Compound & Space group & System & Functional & Remark & Result \\
\hline
KSbP4S12 & P21212 & potassium vacancy (V_{K}) & ML-r²SCAN+rVV10 with HSE06 band edges & further charges may be stable & (0/−) level relative to the valence band maximum 0.71 eV \\
amorphous Si0.83Mg0.17O1.24N0.39 & - & - & an ML model of a learned potential & - & ρ 2.55 g/cm³ \\
BAl3O6 & Ama2 & - & ML-r2SCAN meta-GGA & - & electronic dielectric constant 2.86 \\
Nb7V intermetallic & I222 & - & ML-r2SCAN meta-GGA & - & formation energy per atom 0.05 eV per atom \\
Pb(111) deposited on Li2SiO3(100) (lithium metasilicate structure) & - & - & ML-r²SCAN+rVV10 with HSE06 band edges & - & electron barrier height 3.55 eV \\
AuGe (gold germanide) & P63/mmc & - & ML-r2SCAN meta-GGA & - & electron-phonon resistivity at 300 K 20.0 μΩ-cm \\
KZn(BH4)Cl2 & P21/m & - & ML-r2SCAN meta-GGA & - & directionally averaged lattice thermal conductivity κl at 300 K for a monoisotopic composition (Peierls–Boltzmann equation, r2SCAN) 0.62 W/(m K) \\
MnCr3Ge2 (manganese chromium germanide) & Pnma & (114) slab & an ML model of the study of adsorption in HSE06+D4 (starting from r²SCAN's structures) & - & H adsorption energy (HSE06+D4) -0.88 eV \\
HgAs2S4 & C2 & (31-1) slab, from the bulk band edges & ML-r2SCAN meta-GGA & - & ionisation energy 6.03 eV \\
Zn2GaAl2 intermetallic & I4/mmm & - & ML-r2SCAN meta-GGA & - & electron-phonon resistivity at 300 K 5.7 μΩ-cm \\
amorphous SiO2/HfO2 with an oxide layer of 50% Al and 50% Tm & - & - & ML-r2SCAN meta-GGA & a learned potential made the glass; this method failed a lab check; the HfO2 is largely crystalline & threshold voltage shift -0.090 V \\
SiO(SO3) & P63/mmc & - & ML-HSE06 hybrid DFT & - & estimated band gap Eg 5.93 eV \\
Ni2WO5 & P21/c & - & ML-HSE06 hybrid DFT & - & estimated band gap Eg 3.58 eV \\
amorphous Te82In14Ge4 & - & - & ML-r²SCAN+rVV10 & a learned potential made the glass & modulus of elasticity 21.2 GPa \\
P21/c SrNb2O6(101) on Fd-3m Si(111) & - & - & ML-r²SCAN+rVV10 & this method failed a lab check & work per unit area to separate the interface into two free surfaces 1.51 J/m² \\
Ba4NaMgO6F2 & P-3m1 & - & ML-r²SCAN+U & without LO-TO splitting & ω_max(Γ) 766 cm^-1 \\